Machine-learning estimates, not calculations

crystal & space group & system & theory & remark & result \\
\hline
corundum (Al$_{2}$O$_{3}$) & - & niobium on the aluminum site adjacent to a native oxygen interstitial & ML-estimated HSE06 & shallow levels aren't counted & transition level ε(0/2+) measured down from the CBM 5.3 eV \\
wurtzite GaN & P63mc & Cu on Ga's site next to interstitial N & ML-estimated HSE06 & shallow levels aren't counted & transition level ε(1+/2+) measured down from the CBM 2.89 eV \\